# Learned estimates of DFT results (not simulated directly)

Crystal & Functional & Remark & Density (d) [g/cm3] \\
\hline
amorphous Zn43Sn44Al13 oxide & ML-r2SCAN+rVV10 & a learned potential made the glass & 5.90 \\
a-Ge$_{26}$As$_{3}$Se$_{71}$ (at.%) & ML-r2SCAN+rVV10 & a learned potential made the glass & 4.12 \\
a-Ga$_{6}$Si$_{94}$ (at.%) & ML-r2SCAN+rVV10 & a learned potential made the glass & 3.78 \\
amorphous Zn33Ag32W28Ga7 oxide & ML-r2SCAN+rVV10 & a learned potential made the glass & 6.76 \\
Ta$_{59}$Co$_{25}$Zr$_{16}$ amorphous alloy (at.%) & ML-r2SCAN & a learned potential made the glass & 13.31 \\
amorphous Sb29Ge15Te56 & ML-r2SCAN+rVV10 & a learned potential made the glass & 5.76 \\
a-Ge$_{14}$Si$_{34}$Te$_{52}$ (at.%) & ML-r2SCAN+rVV10 & a learned potential made the glass & 4.45 \\
amorphous Hf62Si38 oxynitride with 43% N & ML-r2SCAN+rVV10 & a learned potential made the glass & 7.43 \\
a-HfO$_{2}$–SiO$_{2}$ (64 mol% HfO$_{2}$, 36 mol% SiO$_{2}$) & ML-r2SCAN+rVV10 & a learned potential made the glass & 6.72 \\
amorphous Hf53La30Si14Al3 oxide & ML-r2SCAN+rVV10 & a learned potential made the glass & 7.31 \\
amorphous Ge34Te18Se48 & ML-r2SCAN+rVV10 & a learned potential made the glass & 4.60 \\
Fe$_{54}$Zr$_{20}$B$_{26}$ amorphous alloy (at.%) & ML-r2SCAN & a learned potential made the glass & 6.95 \\
amorphous Sc46Mg29Al25 oxide & ML-r2SCAN+rVV10 & a learned potential made the glass & 3.43 \\
a-Si$_{25}$As$_{19}$Te$_{56}$ (at.%) & ML-r2SCAN+rVV10 & a learned potential made the glass & 4.59 \\
amorphous Hf53Lu36Al11 oxide & ML-r2SCAN+rVV10 & a learned potential made the glass & 8.86 \\
a-(Y$_{2}$O$_{3}$)$_{0.92}$(Ta$_{2}$O$_{5}$)$_{0.08}$ & ML-r2SCAN+rVV10 & a learned potential made the glass & 5.45 \\
a-Si$_{0.53}$Sr$_{0.47}$O$_{1.17}$N$_{0.24}$ & ML-r2SCAN+rVV10 & a learned potential made the glass & 3.66 \\
a-(Ta$_{2}$O$_{5}$)$_{0.307}$(SiO$_{2}$)$_{0.418}$(TiO$_{2}$)$_{0.183}$(HfO$_{2}$)$_{0.092}$ & ML-r2SCAN+rVV10 & a learned potential made the glass & 5.49 \\
a-Ge$_{23}$Si$_{20}$Se$_{57}$ (at.%) & ML-r2SCAN+rVV10 & a learned potential made the glass & 3.94 \\
Zr$_{51}$Au$_{49}$ amorphous alloy (at.%) & ML-r2SCAN & a learned potential made the glass & 10.99 \\
amorphous Co77P15B8 & ML-r2SCAN & a learned potential made the glass & 8.09 \\
a-(HfO$_{2}$)$_{0.489}$(TiO$_{2}$)$_{0.375}$(Nb$_{2}$O$_{5}$)$_{0.136}$ & ML-r2SCAN+rVV10 & a learned potential made the glass & 6.44 \\
a-(Sc$_{2}$O$_{3}$)$_{0.405}$(TeO$_{2}$)$_{0.473}$(Y$_{2}$O$_{3}$)$_{0.122}$ & ML-r2SCAN+rVV10 & a learned potential made the glass & 4.72 \\
a-Ti$_{15}$As$_{26}$Se$_{59}$ (at.%) & ML-r2SCAN+rVV10 & a learned potential made the glass & 4.39 \\
a-Ge$_{29}$As$_{20}$Te$_{51}$ (at.%) & ML-r2SCAN+rVV10 & a learned potential made the glass & 5.29 \\
a-(TiO$_{2}$)$_{0.52}$(ZrO$_{2}$)$_{0.35}$(Al$_{2}$O$_{3}$)$_{0.13}$ & ML-r2SCAN+rVV10 & a learned potential made the glass & 4.33 \\
Fe$_{68}$Ta$_{17}$Zr$_{15}$ amorphous alloy (at.%) & ML-r2SCAN & a learned potential made the glass & 9.47 \\
a-Hf$_{0.6}$Sc$_{0.4}$O$_{0.86}$N$_{0.62}$ & ML-r2SCAN+rVV10 & a learned potential made the glass & 7.74 \\
a-Te$_{37}$Se$_{63}$ (at.%) & ML-r2SCAN+rVV10 & a learned potential made the glass & 4.94 \\
amorphous Ni79N11Mo10 & ML-r2SCAN & a learned potential made the glass & 8.81 \\
a-Nb$_{23}$Ag$_{13}$Ge$_{27}$Se$_{37}$ (at.%) & ML-r2SCAN+rVV10 & a learned potential made the glass & 6.12 \\
a-Si$_{16}$As$_{15}$Te$_{69}$ (at.%) & ML-r2SCAN+rVV10 & a learned potential made the glass & 4.97 \\